Estimates for ideal, clean interfaces

With surrogate r2SCAN+rVV10, we obtain for W(110) on top of Si-terminated RuSi(111) (remark: this method has passed no lab check, and failed one on pairs that react) a work of separation W<sub>sep</sub> of 4.38 J/m^2. With surrogate r2SCAN+rVV10, we obtain for the Ir<sub>2</sub>Si(001)/rhombohedral LaAlO<sub>3</sub>(10-14) interface (remark: this method failed a lab check: work of separation) a work of separation W<sub>sep</sub> of 1.84 J/m^2. Calculations on P63/mmc TaS2(0001) on P-3m1 ZrSe2(0001) with surrogate r2SCAN+rVV10 (remark: this method failed a lab check: work of separation) yield a work of separation W<sub>sep</sub> of 0.29 J/m^2. Calculations on Fm-3m LiF(100) on Pnma P2O5(100) with surrogate r2SCAN+rVV10 yield a work of separation W<sub>sep</sub> of 0.17 J/m^2. Calculations on the hexagonal NbN(10-10)/Pt<sub>3</sub>Si(11-1) interface with surrogate r2SCAN+rVV10 yield a work of separation W<sub>sep</sub> of 2.02 J/m^2. Calculations on the CoSi(100)/Cu<sub>2</sub>ZnGeTe<sub>4</sub>(001) interface with surrogate r2SCAN+rVV10 (remark: this method failed a lab check: work of separation) yield a work of separation W<sub>sep</sub> of 1.8 J/m^2. With surrogate r2SCAN+rVV10, we obtain for Sb(0001) on top of ZnO(11−20) (remark: this method failed a lab check: a work of adhesion's change between two substrates) a work of separation W<sub>sep</sub> of 0.55 J/m^2. Calculations on the Ta<sub>3</sub>B<sub>2</sub>(100)/Ti<sub>9</sub>Se<sub>2</sub>(010) interface with surrogate r2SCAN+rVV10 yield a work of separation W<sub>sep</sub> of 3 J/m^2. Calculations on the HfMo<sub>2</sub>(110)/Ti(10-11) interface with surrogate r2SCAN+rVV10 yield a work of separation W<sub>sep</sub> of 4.82 J/m^2. Calculations on the Na(110)/GaS(0001) interface with surrogate r2SCAN+rVV10 (remark: this method failed a lab check: work of separation) yield a work of separation W<sub>sep</sub> of 0.5 J/m^2. Calculations on the Ba<sub>3</sub>V<sub>2</sub>O<sub>8</sub>(0001)/BiNbO<sub>4</sub>(010) interface with surrogate r2SCAN+rVV10 yield a work of separation W<sub>sep</sub> of 0.76 J/m^2. With surrogate r2SCAN+rVV10, we obtain for the YOF(0001)/Dy<sub>2</sub>O<sub>2</sub>Te(101) interface a work of separation W<sub>sep</sub> of 0.63 J/m^2. Calculations on the Ti(10-11)/MgB<sub>2</sub>(0001) interface with surrogate r2SCAN+rVV10 yield a work of separation W<sub>sep</sub> of 7.99 J/m^2. With surrogate r2SCAN+rVV10, we obtain for Cd(0001) on top of ZnO(11−20) (remark: this method failed a lab check: a work of adhesion's change between two substrates) a work of separation W<sub>sep</sub> of 0.85 J/m^2. Calculations on I41/a SrZnF4(101) on P-3m1 CaMg2N2(10-11) with surrogate r2SCAN+rVV10 yield a work of separation W<sub>sep</sub> of 1.59 J/m^2. With surrogate r2SCAN+rVV10, we obtain for the V(110)/trigonal SiO<sub>2</sub>(10-10) interface (remark: this method failed a lab check: work of separation) a work of separation W<sub>sep</sub> of 3.65 J/m^2.